# ML estimates for real and hypothetical materials (not calculations)

At the ML-r²SCAN+U level, trigonal Mn2Cd3TeO9 in P-3m1 shows an electron density of states mass of 0.5 m_e.
At the ML-r²SCAN+rVV10 level, C6H18HfN4Se3Sn in P-1 shows an electron density of states mass of 5 m_e.
At the ML-r²SCAN+U level, Ag2CrCl4 in C2/m shows an electron density of states mass of 1.8 m_e.
According to ML-DFT (r2SCAN), orthorhombic LiGaC2N4 in Pbcn has an electron density of states mass of 1.3 m_e.
According to ML-DFT (r2SCAN), CaBeBCN in Fmmm has an electron density of states mass of 0.9 m_e.
At the ML-DFT (r2SCAN) level, orthorhombic Eu2B5O9Br in Pnn2 shows an electron density of states mass of 0.4 m_e.
According to ML-DFT (r2SCAN), InAl2YSe6 in C2/c has an electron density of states mass of 0.4 m_e.
According to ML-r²SCAN+rVV10, rhombohedral KFrI2 in R-3m has an electron density of states mass of 0.3 m_e.
According to ML-r²SCAN+rVV10, triclinic C9H11ZnClTi6O in P-1 has an electron density of states mass of 7 m_e.
At the ML-DFT (r2SCAN) level, SrScBiSe4 in P21/m shows an electron density of states mass of 1.4 m_e.
According to ML-r²SCAN+rVV10, trigonal Dy6Si3H12Cl4O7 in P3m1 has an electron density of states mass of 3 m_e.
At the ML-r²SCAN+rVV10 level, C13H14O3Cr in Fmmm shows an electron density of states mass of 7 m_e.
At the ML-DFT (r2SCAN) level, Na9Li7Mg2H20 in P2/m shows an electron density of states mass of 0.9 m_e.
According to ML-r²SCAN+rVV10, orthorhombic CsGeO in Immm has an electron density of states mass of 1.5 m_e.
According to ML-r²SCAN+rVV10, monoclinic Sn3Mg2SrTe6 in C2/m has an electron density of states mass of 0.5 m_e.
According to ML-r²SCAN+rVV10, monoclinic BiBa3N in C2/m has an electron density of states mass of 0.8 m_e.
According to ML-DFT (r2SCAN), monoclinic In3Y3SrBa2S12 in P21/m has an electron density of states mass of 0.8 m_e.
According to ML-r²SCAN+rVV10, C10H10Li2O8Se2 in P21/c has an electron density of states mass of 5 m_e.
According to ML-DFT (r2SCAN), TlSrHfSbO6 in F-43m has an electron density of states mass of 0.6 m_e.
At the ML-r²SCAN+rVV10 level, monoclinic Hf2Tl2GeSe6 in C2/m shows an electron density of states mass of 1.7 m_e.
According to ML-r²SCAN+rVV10, monoclinic AlZnCaAs3 in P21/m has an electron density of states mass of 0.7 m_e.
According to ML-DFT (r2SCAN), rhombohedral WMoO6 in R3 has an electron density of states mass of 4 m_e.
According to ML-r²SCAN+rVV10, monoclinic MgTl2Rb2Cl6 in C2/m has an electron density of states mass of 1.1 m_e.
According to ML-r²SCAN+rVV10, Cs2CaCeBr8 in Cmce has an electron density of states mass of 36 m_e.
According to ML-r²SCAN+rVV10, monoclinic AuCuCs4P2 in C2/m has an electron density of states mass of 0.6 m_e.
According to ML-DFT (r2SCAN), trigonal yttrium oxysulfide in P-3m1 has an electron density of states mass of 1.1 m_e.
According to ML-r²SCAN+rVV10, C6H18MnN4Te3Sn in P-1 has an electron density of states mass of 3 m_e.
At the ML-r²SCAN+rVV10 level, CsNaHfCl6 in P-31c shows an electron density of states mass of 15 m_e.
At the ML-r²SCAN+rVV10 level, monoclinic Ga2NaKCl8 in P2/m shows an electron density of states mass of 0.6 m_e.
According to ML-DFT (r2SCAN), La2O3 in P42/nmc has an electron density of states mass of 0.8 m_e.
At the ML-r²SCAN+rVV10 level, orthorhombic AsOF in P212121 shows an electron density of states mass of 3 m_e.
According to ML-r²SCAN+rVV10, orthorhombic SnSrOTe in Pnma has an electron density of states mass of 1.0 m_e.